crystal; symmetry; theory; result
Er2Mg2In; P4/mbm; ML-r2SCAN; Im ε_inter at ħω = 2 eV 16.8
Na3Ti3Fe5As10Pd6; R3m; ML-r2SCAN; E(lowest non-FM order) − E(FM) -87 meV per magnetic atom
TbFe2N2; I4/mmm; ML-r2SCAN; v_t 3.24 km/s
SrIn4; Cmcm; ML-r2SCAN; mean vibrational frequency 85 cm⁻¹